{"formula": "Ag4TeSe3O4F12", "sg": "R3", "xc": "ML-r2SCAN", "G [GPa]": 5.3}
{"formula": "Er3Si5/BAs(110)", "xc": "ML-r2SCAN", "specific interfacial energy [J m⁻²]": 0.16}
{"formula": "Y8AlFe2Si6", "sg": "Im-3m", "xc": "ML-r2SCAN", "free-carrier plasma frequency [eV]": 1.75}
{"formula": "Pd(001) bonded to Ta2C(0001)", "xc": "ML-r²SCAN+rVV10", "remark": "this method failed a lab check", "work of separation [J m⁻²]": 5.71}